Estimates for ideal, clean interfaces

| crystal | theory | work of separation (WoS) [J m⁻²] |
|---|---|---|
| CoSi$_2$(110) (Fm$\bar{3}$m) on Pb(110) (Fm$\bar{3}$m) | ML-estimated r²SCAN+rVV10 | 1.67 |